Estimates, from a fitted model

Columns: ML-estimated average atomic volume [Å³]; ML-estimated bulk modulus [gigapascals]; ML-estimated Debye temperature [kelvin]; ML-estimated melting temperature [K]; ML-estimated thermal conductivity κ [W/m·K]
CaFeGe6O2F20 is 14.33 38 290 728 1.41
Na2Al(SO4)2 is 11.63 53 500 1027 2.19
SbPPb7O12 is 16.60 47 200 1163 0.95
KCuAsH2O5 is 12.10 37 340 896 2.26
In2Co7 is 12.99 150 300 1340 18.7
Ba4TbTaSi3O14 is 15.25 100 390 2041 1.61
NiPH4ClO3 is 10.97 33 370 702 2.66
La3CdO is 26.4 64 220 1520 22.5